Properties predicted by machine learning for real and hypothetical materials

formula, space group, theory, IP [eV]
Pd5P8S2 (10-1), No. 14, ML-r2SCAN+rVV10, 5.57
TcLi5N4 (011), No. 59, ML-r2SCAN meta-GGA, 4.28